Surrogate-model predictions

1. monoclinic HfO2, Ba on Hf's site next to Na on Hf's site: ML-predicted HSE06 (remark: shallow levels aren't counted) position of the -3/-5 level above the VBM 2.68 eV
2. wurtzite AlN (P63mc), S_N-Ni_i pair: ML-estimated HSE06 (remark: shallow levels aren't counted) transition level above valence band (0/-1) 5.37 eV
3. θ-Al2O3, Be occupying one Al site in the first coordination shell of a vacancy on the Al sublattice: surrogate HSE06 (remark: shallow levels aren't counted) transition level for 0/-1 relative to the VBM 1.35 eV
4. 4H-SiC, lutetium on the carbon site next to interstitial beryllium: ML-HSE06 (remark: shallow levels aren't counted) transition level for +3/+2 relative to the VBM 0.47 eV